ML-r2SCAN predicts that a PtSc gate on alumina (remark: a learned potential made the glass) has an unrelaxed work of separation of 2.72 J/m2.
ML-r2SCAN predicts that ZrSi2N4 in P31 has a CBM effective mass of 2.10 mₑ.